According to an ML model of the study of adsorption in HSE06+D4 (starting from r²SCAN's structures), La18Cu15Si4Ni8Pd2(110) [P23] has a chlorine adsorption energy E_ads at the HSE06-D4 level of -3.08 eV. According to ML-RPBE, the (001) surface of SmFe2P2 [I4/mmm] has a N adsorption energy (RPBE) of -0.64 eV. According to ML-r²SCAN, ordered Ba0.5Sr0.25Ca0.25GeO3(010) [P21/m] has a r²SCAN adsorption energy of O of 2.85 eV. According to an ML model of the study of adsorption in HSE06 (starting from r²SCAN's structures), MnZr3Ge3(20-1) [C2/m] has a hybrid-DFT (HSE06) adsorption energy for *O of -1.76 eV. At the ML-RPBE level, MgHo3C(211) [Pm-3m] shows an O adsorption energy (RPBE) of -3.34 eV. According to an ML model of the study of adsorption in HSE06 (starting from r²SCAN's structures), the (10-10) surface of Mg3Co [P63cm] has an OH adsorption energy (HSE06) of -1.60 eV. According to an ML model of the study of adsorption in HSE06+D4 (starting from r²SCAN's structures), VNiRbO4(2-1-16) [R-3] has a hydrogen adsorption energy E_ads at the HSE06-D4 level of -0.31 eV. According to ML-RPBE, V5Si2Te2(100) [Cmce] has a H adsorption energy (RPBE) of -0.24 eV. At the ML-RPBE level, Au12Al2Ca10Sr7(0001) [R-3m] shows a H adsorption energy (RPBE) of -0.35 eV. At the ML model of the study of adsorption in HSE06+D4 (starting from r²SCAN's structures) level, Al3Ni2Si(100) [Fd-3m] shows a COOH adsorption energy (HSE06+D4) of -1.91 eV. At the ML-RPBE level, LuIGe3(100) [I4mm] shows a CH3 adsorption energy (RPBE) of 0.68 eV. At the ML-RPBE level, the (100) surface of Ca2ScSbO6 [Fmm2] shows a CO adsorption energy (RPBE) of -0.68 eV. At the ML-RPBE level, Al2Pd8Ta(101) [Immm] shows an O adsorption energy (RPBE) of -0.34 eV. At the ML-RPBE level, the (01-13) surface of MgCuNi3 [P3m1] shows a CO adsorption energy (RPBE) of -1.78 eV. At the ML-r²SCAN level, Mn3V3C(111) [Fd-3m] shows a r²SCAN adsorption energy of O of -2.77 eV. According to ML-r²SCAN, Ni3BaSi2(001) [C2/m] has a r²SCAN adsorption energy of O of -1.34 eV. At the ML-RPBE level, Cu3RhMg2(0001) [R-3m] shows a H adsorption energy (RPBE) of -0.38 eV. At the ML-r²SCAN level, Re2HoB2(111) [Fddd] shows an E_ads of NH3 (r2SCAN) of -1.39 eV. At the ML-r²SCAN level, Nb16Ta5Ac7N35(010) [Cm] shows a r²SCAN adsorption energy of H of -0.91 eV. According to ML-r²SCAN, Pd8Bi2Fe6CaN3(113) [P-4m2] has an E_ads of OH (r2SCAN) of -0.97 eV. At the ML model of the study of adsorption in HSE06+D4 (starting from r²SCAN's structures) level, SnSbO4(321) [I41md] shows a CO adsorption energy (HSE06+D4) of -0.63 eV. According to ML-RPBE, CuTa(001) [P4/nmm] has an O adsorption energy (RPBE) of -0.89 eV. At the ML-RPBE level, Dy6TlS4(20-1) [C2/m] shows a N adsorption energy (RPBE) of -2.18 eV. According to ML-RPBE, the (111) surface of TaRh2O4 [Fd-3m] has an O adsorption energy (RPBE) of 0.19 eV. At the ML-r²SCAN level, TiNi4GeO8(100) [F-43m] shows an E_ads of H2O (r2SCAN) of -1.18 eV. At the ML model of the study of adsorption in HSE06+D4 (starting from r²SCAN's structures) level, the (10-10) surface of LuScAs2 [P63mc] shows a hydrogen adsorption energy E_ads at the HSE06-D4 level of 0.01 eV. At the ML-RPBE level, Sc6Si(111) [Cmcm] shows a H adsorption energy (RPBE) of -1.10 eV. At the ML-r²SCAN level, the (0001) surface of ZnV2 [P-3m1] shows an E_ads of H2O (r2SCAN) of -0.44 eV. At the ML-r²SCAN level, SnIn8(301) [I4/mmm] shows a r²SCAN adsorption energy of O of 0.51 eV. At the ML-RPBE level, Bi2MgCs4(01-15) [R-3m] shows an O adsorption energy (RPBE) of -0.24 eV. At the ML-BEEF-vdW, on RPBE's structures level, CaSi2(01-11) [P-3m1] shows an energy of adsorption Ead of hydrogen at the BEEF-vdW level of -0.35 eV. According to ML-RPBE, Rh2Pt2KO8(100) [P42/m] has a H adsorption energy (RPBE) of -1.35 eV.